Machine-learning estimates.

SbOF (space group Pnma), Se incorporated on the Sb sublattice, in the growth that favours it most
functional: ML-r2SCAN+rVV10 with HSE06 band edges
remark: further charges may be stable
formation energy at the VBM for charge state +1: -0.2 eV

BaLa2PbO5 (space group P4/mbm), Cl incorporated on the O sublattice, in the growth that favours it most
functional: ML-r2SCAN with HSE06 band edges
remark: further charges may be stable
formation energy at the VBM for charge state +1: -0.1 eV

ordered CdTe0.5S0.5 (space group P-4m2), antisite S on the Cd sublattice, in the growth that favours it most
functional: ML-r2SCAN with HSE06 band edges
remark: further charges may be stable
formation energy at the VBM for charge state +1: 2.0 eV

Zn2ZrO4 (space group P4122), Nb incorporated on the Zr sublattice, in the growth that favours it most
functional: ML-r2SCAN with HSE06 band edges
remark: further charges may be stable
formation energy at the VBM for charge state +1: -2.6 eV